{"compound": "amorphous Au70W18P12 oxide", "method": "ML-r2SCAN+rVV10", "remark": "a learned potential made the glass", "density [g/cm³]": 7.50}
{"compound": "Mg (0001) in contact with CaF2 (111)", "method": "ML-r2SCAN+rVV10", "remark": "this method failed a lab check", "work of separation [J/m²]": 0.30}
{"compound": "La4SnN2", "space_group": "Cmcm", "system": "(130) surface plane", "method": "ML-r2SCAN", "surface energy [J/m2]": 0.69}
{"compound": "amorphous Al75Si25 oxide", "method": "ML-r2SCAN", "remark": "a learned potential made the glass", "predicted gap with tail states [eV]": 4.32}
{"compound": "SrCo3(CO3)4", "space_group": "R3", "method": "ML-r2SCAN+U", "hole mass [m_e]": 7.5}
{"compound": "CaMn3Al4In4S16", "space_group": "Pcca", "system": "vanadium substitutional on aluminum", "method": "an ML model of the study of a defect (r2SCAN+rVV10, against HSE06's band edges, with one trapped carrier's self-interaction removed)", "remark": "further charges may be stable", "defect's formation energy in mid-gap, under the growth that favours it [eV]": 0.66}
{"compound": "FrLi(NH2)2", "space_group": "P6222", "method": "ML-r2SCAN", "formation energy [eV/atom]": -0.45}
{"compound": "LiInSb4", "space_group": "Pnma", "system": "(101) surface plane", "method": "ML-r2SCAN", "surface energy [J/m2]": 0.38}
{"compound": "Ti3Nb3Sn5BiPt", "space_group": "P63/mmc", "method": "ML-r2SCAN", "predicted band gap [eV]": 0.00}
{"compound": "NbNi3/GaN (000-1)", "method": "ML-r2SCAN", "interface energy [J/m²]": 1.93}
{"compound": "non-crystalline Te46Si26S15As9Sb4", "method": "an ML model of a learned potential", "density [g/cm³]": 3.97}
{"compound": "BaPbZr2S6", "space_group": "P21/m", "method": "ML-r2SCAN+rVV10", "remark": "without LO-TO splitting", "highest zone-center phonon frequency [cm-1]": 386}
{"compound": "Sr4HfSn5O16", "space_group": "Cm", "method": "ML-r2SCAN", "bulk modulus [GPa]": 133}
{"compound": "ZnWO4", "space_group": "P2/c", "system": "lithium substitutional on zinc", "method": "ML-r2SCAN with HSE06 band edges", "remark": "further charges may be stable", "transition level above valence band (0/-1) [eV]": 0.69}
{"compound": "La3CdAlS7", "space_group": "P63", "system": "at T = 300 K", "method": "ML-r2SCAN", "isotopically pure lattice thermal conductivity [W/(m K)]": 1.55}
{"compound": "Sr4Mg3TiO9", "space_group": "Pm-3n", "method": "ML-r2SCAN", "hole mass [m_e]": 1.61}